ML-r2SCANh predicts that Tl2PtTe3O12 (space group R-3m) (remark: without LO-TO splitting) has a top zone-centre optical mode of 838 1/cm.

ML-DFT-r2SCAN predicts that Ti3V2N6 (space group Cmcm) (remark: without LO-TO splitting) has a top zone-centre optical mode of 722 1/cm.

ML-r2SCAN+rVV10 predicts that Zn4SnTe5 (space group I-4) (remark: without LO-TO splitting) has a top zone-centre optical mode of 176 1/cm.

ML-DFT-r2SCAN gives non-crystalline B2O3–Al2O3–ZnO (47.2 mol% B2O3, 41.5 mol% Al2O3, 11.3 mol% ZnO) (remark: a learned potential made the glass) a static relative permittivity ε_r of 6.08.

ML-r2SCAN+rVV10 predicts that Sr3Ca4Pa2BiP7 (space group P21/c) has an average electron effective mass of 1.66 m_e.

an ML model of a learned potential gives non-crystalline Al2O3-SiO2-Y2O3 (molar ratio 82.4:14.8:2.8) a density of 2.98 g cm⁻³.

ML-r2SCAN+U+rVV10 predicts that the (100) surface of Ga4V2O9 (space group C2/m) has a surface energy per unit area of 1.02 J/m^2.

ML-DFT-r2SCAN gives K2NbO2F3 (space group Pnma) a m_h* of 5.1 m_e.

ML-DFT-r2SCAN gives trigonal La3Ti4AlC3O6 (space group P-3m1) a modulus of rigidity of 105 GPa.

ML-HSE06 with spin–orbit coupling gives the interface of In0.0625Al0.3125Ga0.625N with Al0.375Ga0.625N on a (0001) GaN substrate (remark: this method failed a lab check) a CBO (second layer relative to the first layer) of 0.27 eV.

ML-DFT-HSE06 gives cubic Li-Sc-Sn compound LiScSn (space group F-43m) a predicted band gap E_g of 0.71 eV.

ML-DFT-r2SCAN predicts that a film of Mo3Ni on a-HfSiO4, with 2 interfacial O atoms per nm² (remark: a learned potential made the glass) has a W_sep (unrelaxed) of 1.60 J/m^2.